{"compound": "melt-quenched amorphous Si34.9Ba5.7O27.3N32.1", "method": "ML-r²SCAN+rVV10", "remark": "a learned potential made the glass", "Young modulus [GPa]": 122}
{"compound": "melt-quenched amorphous In27.7Nb8.8O63.5", "method": "ML-r²SCAN with HSE06's shift", "remark": "a learned potential made the glass; this method failed a lab check", "predicted optical gap E_opt from Tauc extrapolation [eV]": 3.2}
{"compound": "monoclinic XeF4(10-2) covered by cubic BaZrO3(110)", "method": "ML-r²SCAN+rVV10", "remark": "this method failed a lab check", "work of separation W_sep [J/m²]": 1.7}
{"compound": "rhombohedral Sc2RhAl3", "space_group": "R-3m", "method": "ML-r2SCAN", "shear modulus [GPa]": 77}
{"compound": "orthorhombic Hf7MgW8", "space_group": "Cmm2", "method": "ML-r²SCAN+rVV10", "Drude plasma energy ħΩ_p [eV]": 3.6}
{"compound": "rhombohedral mercuric selenide", "space_group": "R-3m", "method": "ML-r²SCAN, quasi-harmonic to first order", "mean linear thermal expansion coefficient at room temperature from r2SCAN [ppm/°C]": 16}
{"compound": "triclinic CeCu7Au4(120) surface", "space_group": "P-1", "method": "ML-r2SCAN", "surface energy σ [J/m²]": 1.2}
{"compound": "orthorhombic YTiFe11C(130) surface", "space_group": "Imm2", "method": "ML-PBEsol", "WF [eV]": 4.0}